Estimates for ideal, clean interfaces

formula & theory & remark & result \\
\hline
CoAl(110)/Mo$_5$Si$_3$(101) interface & estimated r2SCAN+rVV10 & this method has passed no lab check, and failed one on pairs that react & work of interfacial separation per unit area 3.99 J/m2 \\
Pm-3m ThRh3(110) on Fm-3m Pd(110) & estimated r2SCAN+rVV10 & - & interface separation energy 4.12 J/m2 \\
P63/mmc Pm(0001) on Fm-3m NiSi2(111) & estimated r2SCAN+rVV10 & - & interface separation energy 3.57 J/m2 \\
α-CdP$_2$(010) on top of monoclinic ScNbO$_4$(010) & estimated r2SCAN+rVV10 & - & interface separation energy 0.55 J/m2 \\
cubic YMg(100) on top of rocksaline MgMoN$_2$(0001) & estimated r2SCAN+rVV10 & this method failed a lab check: work of separation & interface separation energy 2.44 J/m2 \\
orthorhombic Rb$_2$ZnCl$_4$(001) on top of orthorhombic PbO(100) & estimated r2SCAN+rVV10 & - & interface separation energy 0.22 J/m2 \\
α2-Ti$_3$Al(0001) on top of perovskite KMgH$_3$(110) & estimated r2SCAN+rVV10 & this method failed a lab check: work of separation & interface separation energy 1.97 J/m2 \\
rhombohedral ScBO$_3$(10$\bar{1}$1) on top of rhombohedral Ga$_2$O$_3$(01$\bar{1}$2) & estimated r2SCAN+rVV10 & - & interface separation energy 1.32 J/m2 \\
orthorhombic Co$_2$Si(101) on top of rhombohedral CdCl$_2$(0001) & estimated r2SCAN+rVV10 & this method failed a lab check: work of separation & interface separation energy 0.54 J/m2 \\
MoSi2-type TaNi$_2$(112) on top of tetragonal Pd$_4$S(110) & estimated r2SCAN+rVV10 & - & interface separation energy 4.9 J/m2 \\
SiO$_2$(110) [I$\bar{4}$2d] on top of rhombohedral Cs$_2$O(0001) & estimated r2SCAN+rVV10 & - & interface separation energy 0.55 J/m2 \\
Au(111)/S-terminated Ti$_2$SC(0001) interface & estimated r2SCAN+rVV10 & this method has passed no lab check, and failed one on pairs that react & work of interfacial separation per unit area 0.97 J/m2 \\
Zr(0001)/TiAl-terminated Ti$_3$AlC(001) interface & estimated r2SCAN+rVV10 & this method has passed no lab check, and failed one on pairs that react & work of interfacial separation per unit area 3.52 J/m2 \\
rock-salt ThP(100) on top of orthorhombic IrGe(011) & estimated r2SCAN+rVV10 & - & interface separation energy 1.98 J/m2 \\
Pm-3m FeCo(110) on P21/c Ca3WO6(001) & estimated r2SCAN+rVV10 & this method failed a lab check: work of separation & interface separation energy 1.4 J/m2 \\
Pd(001)/LiAlO$_2$(100) interface & estimated r2SCAN+rVV10 & this method failed a lab check: a work of adhesion's change between two substrates & work of interfacial separation per unit area 0.81 J/m2 \\
hexagonal MoN(10$\bar{1}$0) on top of cubic SrF$_2$(110) & estimated r2SCAN+rVV10 & this method failed a lab check: work of separation & interface separation energy 0.85 J/m2 \\
Os(0001)/V-terminated V$_3$Si(111) interface & estimated r2SCAN+rVV10 & this method has passed no lab check, and failed one on pairs that react & work of interfacial separation per unit area 5.28 J/m2 \\
Pb(111)/MgF$_2$(101) interface & estimated r2SCAN+rVV10 & this method failed a lab check: a work of adhesion's change between two substrates & work of interfacial separation per unit area 0.32 J/m2 \\
P4/mcc TaTe4(100) on P42/mnm IrO2(100) & estimated r2SCAN+rVV10 & - & interface separation energy 0.84 J/m2 \\
Fm-3m Ni(100) on C2/m TiO(20-1) & estimated r2SCAN+rVV10 & - & interface separation energy 3.59 J/m2 \\
C2/c LuNbO4(22-1) on P4/nmm BiOF(001) & estimated r2SCAN+rVV10 & - & interface separation energy 1.11 J/m2 \\
fcc Pb(110) on top of tetragonal Mo$_5$Ge$_3$(110) & estimated r2SCAN+rVV10 & - & interface separation energy 1.99 J/m2 \\
Ta(110)/GaN(11$\bar{2}$0) interface & estimated r2SCAN+rVV10 & this method failed its lab check & work of interfacial separation per unit area 3.2 J/m2 \\